Estimates, from a fitted model

# ML-estimated bulk modulus B [GPa]; ML-estimated Knoop hardness [gigapascals]; ML-estimated ΔH_f [eV/atom]; ML-estimated rigidity modulus [GPa]; ML-estimated volume per atom [Å³]
CdCo2O4 212, 9.8, -1.35, 63, 10.40
EuCoO3 177, 10.4, -2.42, 85, 10.76
Tm6ZrO12 160, 9.7, -3.90, 81, 13.39
SmRuO3 182, 11.8, -2.48, 66, 11.85
AlSiMo 175, 8.9, -0.44, 123, 14.27
Cs6In2Ga2NiSe10 19.6, 1.52, -1.08, 9.4, 34.0
C2/m Zr2O 164, 8.8, -2.00, 84, 15.84
Tl2PdF4 27.5, 1.17, -1.73, 10.2, 19.14
CsTbCu4As4 55, 2.79, -0.54, 25.9, 20.1
P42/mnm HfTa4P2 216, 11.5, -0.77, 112, 16.36
Fm-3m Mn0.34Fe0.66 132, 4.91, -0.02, 80, 12.16
PrCO3F 103, 4.17, -2.96, 43.7, 12.18
CSe3ClF 12.0, 1.09, -0.22, 5.7, 23.2
Tm(Ga2Fe)4 118, 6.2, -0.32, 62, 14.94
ScH3 89, 6.8, -0.52, 59, 7.72
K3Y2NiF11 54, 2.10, -3.55, 28.8, 14.82